* single-layer SnSe2 in contact with TaC(100): ML-r²SCAN+rVV10 with HSE06 band edges (remark: this method failed a lab check) n-SBH 0.02 eV
* single-layer SnS in contact with In(001): ML-r²SCAN+rVV10 with HSE06 band edges (remark: this method failed a lab check) n-SBH 0.81 eV
* single-layer ZrS3 in contact with Os(0001): ML-r²SCAN+rVV10 with HSE06 band edges (remark: this method failed a lab check) n-SBH 0.14 eV
* single-layer SnSe in contact with TiN(100): ML-r²SCAN+rVV10 with HSE06 band edges (remark: this method failed a lab check) n-SBH 0.09 eV
* single-layer Bi2Se3 in contact with NbS2: ML-r²SCAN+rVV10 with HSE06 band edges (remark: this method failed a lab check) n-SBH 0.52 eV
* single-layer SnS in contact with Zn(10-10): ML-r²SCAN+rVV10 with HSE06 band edges (remark: this method failed a lab check) n-SBH 0.94 eV
* single-layer WSi2N4 in contact with Pd(100): ML-r²SCAN+rVV10 with HSE06 band edges (remark: this method failed a lab check) n-SBH 1.08 eV
* single-layer WSSe (Se side down) in contact with Al(111): ML-r²SCAN+rVV10 with HSE06 band edges (remark: this method failed a lab check) n-SBH 0.87 eV
* monolayer TiS3 on TaS2: ML-r²SCAN+rVV10 with HSE06 band edges (remark: this method failed a lab check) n-SBH 0.95 eV
* single-layer SnO in contact with CoSi2(111): ML-r²SCAN+rVV10 with HSE06 band edges (remark: this method failed a lab check) n-SBH 1.58 eV
* monolayer antimonene on VN(100): ML-r²SCAN+rVV10 with HSE06 band edges (remark: this method failed a lab check) n-SBH 0.44 eV
* monolayer PdSe2 on Pd(100): ML-r²SCAN+rVV10 with HSE06 band edges (remark: this method failed a lab check) n-SBH 0.98 eV
* monolayer h-BN on VSe2: ML-r²SCAN+rVV10 with HSE06 band edges (remark: this method failed a lab check) n-SBH 3.90 eV
* single-layer InSe in contact with Fe(110): ML-r²SCAN+rVV10 with HSE06 band edges (remark: this method failed a lab check) n-SBH 0.65 eV
* single-layer phosphorene in contact with ZrSiS: ML-r²SCAN+rVV10 with HSE06 band edges (remark: this method failed a lab check) n-SBH 0.85 eV
* single-layer phosphorene in contact with Ni(100): ML-r²SCAN+rVV10 with HSE06 band edges (remark: this method failed a lab check) n-SBH 0.52 eV
* single-layer SnS2 in contact with Sb(0001): ML-r²SCAN+rVV10 with HSE06 band edges (remark: this method failed a lab check) n-SBH 0.21 eV
* single-layer MoSSe (Se side down) in contact with Ta2Se: ML-r²SCAN+rVV10 with HSE06 band edges (remark: this method failed a lab check) n-SBH 0.41 eV
* monolayer MoSSe (Se side down) on Rh(100): ML-r²SCAN+rVV10 with HSE06 band edges (remark: this method failed a lab check) n-SBH 1.04 eV
* single-layer GaS in contact with Tl(0001): ML-r²SCAN+rVV10 with HSE06 band edges (remark: this method failed a lab check) n-SBH 0.32 eV
* monolayer HfSe2 on IrO2(110): ML-r²SCAN+rVV10 with HSE06 band edges (remark: this method failed a lab check) n-SBH 0.87 eV
* monolayer HfSe2 on Os(0001): ML-r²SCAN+rVV10 with HSE06 band edges (remark: this method failed a lab check) n-SBH 0.32 eV
* single-layer BiOBr in contact with IrO2(110): ML-r²SCAN+rVV10 with HSE06 band edges (remark: this method failed a lab check) n-SBH 0.07 eV
* single-layer h-BN in contact with Fe(100): ML-r²SCAN+rVV10 with HSE06 band edges (remark: this method failed a lab check) n-SBH 1.81 eV